Machine-learning estimates:

crystalline W3NbPd4 on an a-ZrO2 substrate, with 7 O/nm² at the interface was studied in ML-r2SCAN (remark: a learned potential made the glass), where its work of adhesion W_ad for rigid separation equals 3.00 J m-2. largely disordered CaNb on an a-Al2O3 substrate, with 2 O/nm² at the interface was studied in ML-r2SCAN (remark: a learned potential made the glass), where its work of adhesion W_ad for rigid separation equals 3.46 J m-2. largely disordered BeHf on an a-HfO2 substrate was studied in ML-r2SCAN (remark: a learned potential made the glass), where its work of adhesion W_ad for rigid separation equals 4.09 J m-2. Lu3Zn on an a-HfO2 substrate, with 7 O/nm² at the interface was studied in ML-r2SCAN (remark: a learned potential made the glass), where its work of adhesion W_ad for rigid separation equals 4.02 J m-2. Within ML-r2SCAN, W3La on an a-SiO2 substrate (remark: a learned potential made the glass) is found to have a work of adhesion W_ad for rigid separation of 2.10 J m-2. Within ML-r2SCAN, SrHf on an a-Al2O3 substrate (remark: a learned potential made the glass) is found to have a work of adhesion W_ad for rigid separation of 2.48 J m-2. crystalline Ta3Ru on amorphous Al2O3 was studied in ML-r2SCAN (remark: a learned potential made the glass), where its work of adhesion W_ad for rigid separation equals 3.12 J m-2. crystalline Nb3TiN4 on an a-HfO2 substrate, with 4.5 O/nm² at the interface was studied in ML-r2SCAN (remark: a learned potential made the glass), where its work of adhesion W_ad for rigid separation equals 4.40 J m-2. Ni3Zn on amorphous HfO2 was studied in ML-r2SCAN (remark: a learned potential made the glass), where its work of adhesion W_ad for rigid separation equals 1.66 J m-2. Co3Al on an a-ZrO2 substrate was studied in ML-r2SCAN (remark: a learned potential made the glass), where its work of adhesion W_ad for rigid separation equals 2.15 J m-2. PdZn on an a-SiO2 substrate was studied in ML-r2SCAN (remark: a learned potential made the glass), where its work of adhesion W_ad for rigid separation equals 0.26 J m-2. Within ML-r2SCAN, crystalline W3YC4 on an a-Al2O3 substrate (remark: a learned potential made the glass) is found to have a work of adhesion W_ad for rigid separation of 1.80 J m-2. Within ML-r2SCAN, Co3Mn on an a-SiO2 substrate (remark: a learned potential made the glass) is found to have a work of adhesion W_ad for rigid separation of 1.13 J m-2. Within ML-r2SCAN, CrRh on an a-HfO2 substrate (remark: a learned potential made the glass) is found to have a work of adhesion W_ad for rigid separation of 2.42 J m-2. Within ML-r2SCAN, crystalline MoTiC2 on amorphous ZrO2 with 7 O/nm² between them (remark: a learned potential made the glass) is found to have a work of adhesion W_ad for rigid separation of 3.18 J m-2. Cu3Lu on amorphous ZrO2 with 2 O/nm² between them was studied in ML-r2SCAN (remark: a learned potential made the glass), where its work of adhesion W_ad for rigid separation equals 3.64 J m-2. Within ML-r2SCAN, crystalline Nb3ScN4 on an a-HfO2 substrate, with 7 O/nm² at the interface (remark: a learned potential made the glass) is found to have a work of adhesion W_ad for rigid separation of 4.45 J m-2. Within ML-r2SCAN, Ga3Ba on amorphous ZrO2 with 4.5 O/nm² between them (remark: a learned potential made the glass) is found to have a work of adhesion W_ad for rigid separation of 2.46 J m-2. Ru3Cr on amorphous HfSiO4 was studied in ML-r2SCAN (remark: a learned potential made the glass), where its work of adhesion W_ad for rigid separation equals 1.26 J m-2. Within ML-r2SCAN, Ru3Ta on an a-HfO2 substrate (remark: a learned potential made the glass) is found to have a work of adhesion W_ad for rigid separation of 2.42 J m-2. NSi on an a-HfO2 substrate was studied in ML-r2SCAN (remark: a learned potential made the glass), where its work of adhesion W_ad for rigid separation equals 2.79 J m-2. AuCu on an a-HfSiO4 substrate, with 2 O/nm² at the interface was studied in ML-r2SCAN (remark: a learned potential made the glass), where its work of adhesion W_ad for rigid separation equals 1.18 J m-2. crystalline AlNb on an a-Al2O3 substrate was studied in ML-r2SCAN (remark: a learned potential made the glass), where its work of adhesion W_ad for rigid separation equals 2.19 J m-2. IrSb on amorphous Al2O3 with 7 O/nm² between them was studied in ML-r2SCAN (remark: a learned potential made the glass), where its work of adhesion W_ad for rigid separation equals 1.61 J m-2.